{"formula": "Au(110)–1L-GaSe interface", "xc": "ML-r2SCAN+rVV10 with HSE06 band edges", "remark": "this method failed a lab check", "n-type Schottky barrier height [eV]": 0.81}
{"formula": "monolayer ZrSe3 on Ta2Se", "xc": "ML-r2SCAN+rVV10 with HSE06 band edges", "remark": "this method failed a lab check", "n-type Schottky barrier height [eV]": 0.44}
{"formula": "Hf(0001)–1L-MoSSe (Se side down) interface", "xc": "ML-r2SCAN+rVV10 with HSE06 band edges", "remark": "this method failed a lab check", "n-type Schottky barrier height [eV]": 0.79}
{"formula": "Fe(100)–1L-BiOI interface", "xc": "ML-r2SCAN+rVV10 with HSE06 band edges", "remark": "this method failed a lab check", "n-type Schottky barrier height [eV]": -0.70}
{"formula": "PtTe–1L-ZrNCl interface", "xc": "ML-r2SCAN+rVV10 with HSE06 band edges", "remark": "this method failed a lab check", "n-type Schottky barrier height [eV]": 0.29}
{"formula": "MoSi2(110)–1L-h-BN interface", "xc": "ML-r2SCAN+rVV10 with HSE06 band edges", "remark": "this method failed a lab check", "n-type Schottky barrier height [eV]": 2.61}
{"formula": "Co(10-10)–1L-Bi2Te3 interface", "xc": "ML-r2SCAN+rVV10 with HSE06 band edges", "remark": "this method failed a lab check", "n-type Schottky barrier height [eV]": -0.70}
{"formula": "HfTe2–1L-SnO interface", "xc": "ML-r2SCAN+rVV10 with HSE06 band edges", "remark": "this method failed a lab check", "n-type Schottky barrier height [eV]": 2.63}
{"formula": "NiAl(110)–1L-PdS2 interface", "xc": "ML-r2SCAN+rVV10 with HSE06 band edges", "remark": "this method failed a lab check", "n-type Schottky barrier height [eV]": 0.77}
{"formula": "Ir(100)–1L-TiS3 interface", "xc": "ML-r2SCAN+rVV10 with HSE06 band edges", "remark": "this method failed a lab check", "n-type Schottky barrier height [eV]": 0.07}
{"formula": "monolayer MoS2 on In(001)", "xc": "ML-r2SCAN+rVV10 with HSE06 band edges", "remark": "this method failed a lab check", "n-type Schottky barrier height [eV]": 0.34}
{"formula": "Al(100)–1L-Bi2Se3 interface", "xc": "ML-r2SCAN+rVV10 with HSE06 band edges", "remark": "this method failed a lab check", "n-type Schottky barrier height [eV]": -0.80}
{"formula": "monolayer GeS on Au(110)", "xc": "ML-r2SCAN+rVV10 with HSE06 band edges", "remark": "this method failed a lab check", "n-type Schottky barrier height [eV]": 1.02}
{"formula": "Cu(110)–1L-WSe2 interface", "xc": "ML-r2SCAN+rVV10 with HSE06 band edges", "remark": "this method failed a lab check", "n-type Schottky barrier height [eV]": 0.63}
{"formula": "Y(0001)–1L-phosphorene interface", "xc": "ML-r2SCAN+rVV10 with HSE06 band edges", "remark": "this method failed a lab check", "n-type Schottky barrier height [eV]": 0.70}
{"formula": "IrO2(110)–1L-WSSe (Se side down) interface", "xc": "ML-r2SCAN+rVV10 with HSE06 band edges", "remark": "this method failed a lab check", "n-type Schottky barrier height [eV]": 1.92}